Neural-network predictions for known or invented materials:

ML-DFT-r2SCAN run on selenospinel CuRh2Se4 finished: plasma frequency = 2.11 eV
ML-DFT-r2SCAN run on Al10 Ce2 Pd1 in I4/mmm, #139 finished: plasma frequency = 2.73 eV
ML-DFT-r2SCAN run on Cu6 Sb1 Ti1 in P4/mmm, #123 finished: plasma frequency = 3.85 eV
ML-DFT-r2SCAN run on In4 Rh12 Sc1 Si7 in Amm2, #38 finished: plasma frequency = 3.18 eV
ML-DFT-r2SCAN run on Ac2 C1 Sn1 Sr1 in P4/mmm, #123 finished: plasma frequency = 1.36 eV
ML-DFT-r2SCAN run on Ni1 Rh1 Sr4 in C2/c, #15 finished: plasma frequency = 2.26 eV
ML-DFT-r2SCAN run on Ge1 Pt1 Ti1 in P4/nmm, #129 finished: plasma frequency = 1.89 eV
ML-DFT-r2SCAN run on Ru1 V2 W1 in Fm-3m, #225 finished: plasma frequency = 3.87 eV
ML-DFT-r2SCAN run on Ga2 Hf4 N1 Pt1 in P-3m1, #164 finished: plasma frequency = 3.42 eV
ML-DFT-r2SCAN run on Ir1 Pt1 Rh1 in Fdd2, #43 finished: plasma frequency = 6.27 eV
ML-DFT-r2SCAN run on Ge2 In1 La2 in P4/mbm, #127 finished: plasma frequency = 3.08 eV
ML-DFT-r2SCAN run on Co2 La1 Si2 in P4/nmm, #129 finished: plasma frequency = 3.02 eV
ML-DFT-r2SCAN run on Ag1 Au8 Se3 in Pbam, #55 finished: plasma frequency = 3.25 eV
ML-DFT-r2SCAN run on Au1 In1 Sr2 in P2_1/m, #11 finished: plasma frequency = 2.98 eV
ML-DFT-r2SCAN run on Co1 Cr6 in P321, #150 finished: plasma frequency = 1.89 eV
ML-DFT-r2SCAN run on Cu1 Ge2 La2 Ni1 in P-6m2, #187 finished: plasma frequency = 3.01 eV
ML-DFT-r2SCAN run on Ir1 Nb12 Rh3 in Pmmm, #47 finished: plasma frequency = 3.18 eV
ML-DFT-r2SCAN run on Ag1 Pd5 Pt6 in Immm, #71 finished: plasma frequency = 5.02 eV
ML-DFT-r2SCAN run on Ag6 In4 Mg3 Se3 Sn9 in P-42m, #111 finished: plasma frequency = 3.02 eV
ML-DFT-r2SCAN run on Ag4 As3 Pd12 Si1 Sr1 in Pbam, #55 finished: plasma frequency = 3.04 eV
ML-DFT-r2SCAN run on Ca6 Co1 Ga1 Sc6 W2 in P-62m, #189 finished: plasma frequency = 1.75 eV
ML-DFT-r2SCAN run on Mg1 Sn4 in C2/m, #12 finished: plasma frequency = 7.49 eV
ML-DFT-r2SCAN run on Ni1 P1 Zn1 in P-62m, #189 finished: plasma frequency = 4.21 eV
ML-DFT-r2SCAN run on Rh1 Ti5 in Cmmm, #65 finished: plasma frequency = 2.82 eV